Surrogate-model predictions

[ML-predicted HSE06] wurtzite GaN [P63mc], complex of a hafnium atom occupying a gallium site and interstitial gallium (remark: shallow levels aren't counted): ε(+4/+2) referenced to the valence band edge = 1.52 eV